At the ML-r²SCAN+rVV10 with HSE06 band edges level, Mg (0001) on an Al₂O₃ (0001) (corundum structure) substrate shows an electron barrier of 3.8 eV.

At the ML-DFT-r2SCAN level, a-Al₂O₃ with a largely disordered SbZn metal gate, interfacial oxygen 4.5 nm⁻² (remark: a learned potential made the glass; this method failed a lab check) shows an effective work function of 4.8 eV.

At the ML-DFT-r2SCAN level, Pd₆FeCa₂Sr₃O₁₂ [Fdd2, orthorhombic] (at a temperature of 300 K) shows an isotopically pure lattice thermal conductivity of 2.9 W/(m K).

At the ML-DFT-r2SCAN level, non-crystalline (ZrO₂)₀.₅₃(TiO₂)₀.₄₁(BaO)₀.₀₆ (remark: a learned potential made the glass) shows a static dielectric constant of 24.

At the ML-HSE06 + spin-orbit coupling level, In0.9375Ga0.0625As/GaAs0.8125Sb0.1875 on GaAs(001) (remark: this method failed a lab check) shows an electron barrier from the first layer into the second of 0.6 eV.

According to ML-r²SCAN on a learned potential's paths, V_O migration in TiZrSr₂O₆ [Fm-3m, cubic] (ion charge: -2, path: the easiest) has a migration barrier of 0.6 eV.

At the ML-r²SCAN+rVV10 level, a neutral hafnium vacancy in HfBa₃P₃ [P2₁/c, monoclinic] (hafnium chemical potential at its upper limit) shows a formation energy of 2.2 eV.

According to ML-r²SCAN+rVV10, without spin-orbit coupling, over all directions, GaLa₃Te₆ [Cmc2₁, orthorhombic] has a mean electron effective mass of 0.6 electron masses.

According to ML-RPBE, Mo₂GeB₂(001) surface [I-4m2, tetragonal] has an adsorption energy of C by RPBE of 2.4 eV.

According to ML-DFT-r2SCAN, Re3Bi on amorphous HfO2 with 2 O/nm² between them (remark: a learned potential made the glass; this method failed a lab check) has an effective work function of 4.7 eV.

According to ML-RPBE, NbTbSi(100) surface [P4/nmm, tetragonal] has an adsorption energy of H by RPBE of -1.0 eV.

At the ML-r²SCAN with HSE06's shift level, non-crystalline Si₀.₈La₀.₂O₀.₂₂₈N₁.₁₁₄ (remark: a learned potential made the glass; this method failed a lab check) shows a predicted Tauc gap of 4.2 eV.